Q: What does ML-DFT (r2SCAN) give for orthorhombic AlIr3Ti2 [Cmmm]?
A: The width of the energy range where the principal components of Re ε differ in sign is 0.000 eV.

Q: What does ML-DFT (r2SCAN) give for orthorhombic In3Mo5 [Cmmm]?
A: The width of the energy range where the principal components of Re ε differ in sign is 0.000 eV.

Q: What does ML-DFT (r2SCAN) give for orthorhombic Cr3Sc [Immm]?
A: The width of the energy range where the principal components of Re ε differ in sign is 0.000 eV.

Task: estimate the ML-DFT (r2SCAN) result for tetragonal LiMnKP2 [I-4m2].
Answer: width of the energy range where the principal components of Re ε differ in sign 0.030 eV